Q: What does ML-hybrid DFT (HSE06) give for monoclinic C₂H₁₀ClN₂O₂P (P2₁, No. 4)?
A: The electronic part of the relative permittivity (ε_el) is 2.43.

Q: What does an ML model of a learned potential give for melt-quenched amorphous As₄₇Se₁₅S₃₈ (at.%)?
A: The volumetric mass density is 3.48 g cm⁻³.

Q: What does ML-r2SCAN+rVV10 with HSE06 band edges give for cubic PbS(100) with an aragonite-type LaBO₃(011) overlayer?
A: The valence band offset of LaBO₃ with respect to PbS is -2.67 eV.

Task: estimate the ML-DFT (r2SCAN) result for La4Ga5Au (Amm2).
Answer: predicted E_g 0.00 eV